Estimates for ideal, clean interfaces

We ran ML-predicted r2SCAN+rVV10 on a film of cubic ScSb (100) on TaN (11$\bar{2}$0) [P$\bar{6}$2m] and found that its work of separation is 1.25 J/m².
When HfSi (210) covered by Au (111) is calculated with ML-predicted r2SCAN+rVV10 (remark: this method has passed no lab check, and failed one on pairs that react), the work of separation is 2.65 J/m².
We ran ML-predicted r2SCAN+rVV10 on a film of hexagonal AuSn (10$\bar{1}$1) on tetragonal ZnP$_2$ (001) (remark: this method failed a lab check: work of separation) and found that its work of separation is 0.88 J/m².
When a film of orthorhombic CrB (010) on tetragonal Ta$_2$B (101) is calculated with ML-predicted r2SCAN+rVV10, the work of separation is 5.81 J/m².